Task: estimate the ML-r2SCAN result for Ga2Ag3Mg4 (C2/m).
Answer: reflectivity at the dip 73 %

Q: What does ML-HSE06+SOC give for Ga0.25Al0.75Sb/Al0.8125In0.1875P on a (001) GaSb substrate?
A: The estimated Eg(In0.1875Al0.8125P) is 0.9 eV.

Task: estimate the ML-r2SCAN result for Ba3Ga2N4 (Pm-3m).
Answer: lattice contribution to the permittivity ε_latt 31

Q: What does ML-r2SCAN give for Y8Sb4PTe3 (R-3m)?
A: The C_abs/V of a small sphere in water (400–700 nm) is 11 μm²/μm³.

Task: estimate the ML-r2SCAN+rVV10 shifted to the HSE06 gap result for AmAgK2Cl6 (R-3).
Answer: n(589 nm) 1.8

Q: What does ML-r2SCAN+rVV10 give for C17H15NO4S (P-1)?
A: The electron DOS effective mass is 8 m₀.

Q: What does ML-r2SCAN give for Hf4CrZn3 (P4/mmm)?
A: The lowest plasmon energy ħω_pl is 16 eV.

Q: What does ML-r2SCAN+U give for RuZn3O5 (Pmma) (T = 300 K)?
A: The κ-weighted median phonon speed is 2.9 km s⁻¹.